Approximate values from a learned model.

crystal, space group, system, functional, remark, result
amorphous As66Al19Sc15 oxide, -, -, ML-r2SCAN, a learned potential made the glass, estimated gap with tail states 3.57 eV
NaLa(CO3)2, "C2/c, #15", at 300 K, ML-r2SCAN, -, isotopically pure lattice thermal conductivity 1.63 W/(m K)
amorphous SiO2/HfO2 with an oxide layer of 50% Al and 50% Gd, -, -, ML-r2SCAN, a learned potential made the glass; this method failed a lab check; the HfO2 is largely crystalline, threshold shift -0.207 V
Ce5Si3, "P63/mcm, #193", (11-22) surface plane, ML-r2SCAN, -, surface energy 0.96 J/m2
Ca5Mg3Nb3Al2Ga3, "P-6, #174", -, ML-r2SCAN, -, plasma frequency 2.01 eV
antimony in iridium at 800 K, -, -, ML-r2SCAN, -, free energy of segregation to grain boundaries -1.02 eV
La5AmWO11, P3m1, -, ML-r2SCAN, -, shear modulus 47.2 GPa
R3m MoS2(0001) on Pnma Ir2Si(001), -, -, ML-r2SCAN+rVV10, this method failed a lab check, work of separation 1.03 J/m²